Q: What does ML-r2SCAN meta-GGA give for a neutral S vacancy in Cd2ZnGeO2S2 in P1 (S-rich)?
A: The defect formation enthalpy ΔH_f is 2.58 eV.

Task: estimate the ML model of the study of adsorption in HSE06+D4 (starting from r2SCAN's structures) result for La2Pb5Si3(001) surface in P4/mmm, No. 123.
Answer: ΔE_ads of O (HSE06-D4) 0.62 eV